Compound & Method & Remark & Result \\
\hline
glassy Ge$_{0.07}$Sb$_{0.15}$Te$_{0.78}$ & ML-r²SCAN+D3 & a learned potential made the glass & predicted gap without tail states 0.9 eV \\
glassy Sc$_{0.68}$Sr$_{0.27}$Y$_{0.05}$O$_{1.365}$ & ML-hybrid DFT (HSE06) & a learned potential made the glass & predicted gap with tail states 4.8 eV \\
glassy As$_{0.27}$S$_{0.73}$ & ML-hybrid DFT (HSE06) & a learned potential made the glass & predicted gap without tail states 2.8 eV \\
amorphous Y67Al24Si9 oxide & ML-DFT (r2SCAN) & a learned potential made the glass & predicted gap with tail states 4.2 eV \\
glassy Ge$_{0.26}$S$_{0.74}$ & ML-hybrid DFT (HSE06) & a learned potential made the glass & predicted gap without tail states 3.2 eV \\
glassy Sr$_{0.37}$Ta$_{0.27}$Si$_{0.2}$Al$_{0.16}$O$_{1.685}$ & ML-hybrid DFT (HSE06) & a learned potential made the glass & predicted gap with tail states 5.2 eV \\
glassy MgO$_{x}$N$_{y}$ (O:N = 65:35) & ML-hybrid DFT (HSE06) & a learned potential made the glass & predicted gap with tail states 2.7 eV \\
glassy Ga$_{0.11}$Se$_{0.89}$ & ML-hybrid DFT (HSE06) & a learned potential made the glass & predicted gap without tail states 1.9 eV \\